# Properties predicted by machine learning for materials that may not exist (not simulated directly)

crystal  symmetry  functional  birefringence at long wavelengths
GdPtSbO6  P312  ML-r2SCAN shifted to the HSE06 gap  0.111
monoclinic SrAl2As2S7  Cc, #9  ML-r2SCAN shifted to the HSE06 gap  0.155
triclinic MgCr2V3(NO4)6  P1, #1  ML-r2SCAN+U shifted to the HSE06 gap  0.141
monoclinic SrNaScTe3  C2/c, #15  ML-r2SCAN shifted to the HSE06 gap  0.124
monoclinic Ca2YAlO5  P21/c, #14  ML-r2SCAN shifted to the HSE06 gap  0.0191
monoclinic CsNa3Cu2As2  Pm, #6  ML-r2SCAN+rVV10 shifted to the HSE06 gap  0.62
monoclinic ScGa3N4  Cm, #8  ML-r2SCAN+rVV10 shifted to the HSE06 gap  0.032
Na2PdI2Cl4  I4/mmm  ML-r2SCAN+rVV10 shifted to the HSE06 gap  1.45
AgCr3(SeO4)2(OH)6  R-3m  ML-r2SCAN+U shifted to the HSE06 gap  0.030
monoclinic Na4SrAl8Se6S7  C2/m, #12  ML-r2SCAN+rVV10 shifted to the HSE06 gap  0.051
orthorhombic Cs4CrO4  Pnma, #62  ML-r2SCAN+U shifted to the HSE06 gap  0.0165
Cs2LiBi  Cmcm  ML-r2SCAN shifted to the HSE06 gap+SOC  0.136